Estimates for ideal, clean interfaces

crystal; method; remark; result
TaAs(101) covered by Mn2Au(001); estimated r2SCAN+rVV10; -; ideal work of separation (W_sep) 3.26 J m⁻²
P4/mmm MnGa(001) on R-3m Ca2AsI(10-14); estimated r2SCAN+rVV10; this method failed a lab check: work of separation; ideal work of separation (W_sep) 1.2 J m⁻²
Fm-3m HoTe(100) on I4/mcm KInTe2(110); estimated r2SCAN+rVV10; this method failed a lab check: work of separation; ideal work of separation (W_sep) 0.58 J m⁻²
Na(110) covered by Ni3S2(21-31); estimated r2SCAN+rVV10; -; ideal work of separation (W_sep) 1.47 J m⁻²
cubic GeTe(100) covered by MoSi2(101); estimated r2SCAN+rVV10; this method failed a lab check: work of separation; ideal work of separation (W_sep) 1.5 J m⁻²
anti-CdI2-structured Nb2C(0001) covered by Ru(0001); estimated r2SCAN+rVV10; this method has passed no lab check, and failed one on pairs that react; separation work 5.84 J m⁻²
PtSn2(110) covered by Dy(0001); estimated r2SCAN+rVV10; -; ideal work of separation (W_sep) 2.62 J m⁻²
LuNbO4(010) covered by PdTe(0001); estimated r2SCAN+rVV10; this method failed a lab check: work of separation; ideal work of separation (W_sep) 0.4 J m⁻²
NaHoS2(0001) covered by Ru(0001); estimated r2SCAN+rVV10; this method failed a lab check: work of separation; ideal work of separation (W_sep) 0.53 J m⁻²
NbB(111) covered by HfIr3(100); estimated r2SCAN+rVV10; -; ideal work of separation (W_sep) 6.22 J m⁻²
ThIr5(11-21) covered by Ti3O(0001); estimated r2SCAN+rVV10; -; ideal work of separation (W_sep) 5.75 J m⁻²
NbSi2(10-11) covered by PdTe2(0001); estimated r2SCAN+rVV10; -; ideal work of separation (W_sep) 1.78 J m⁻²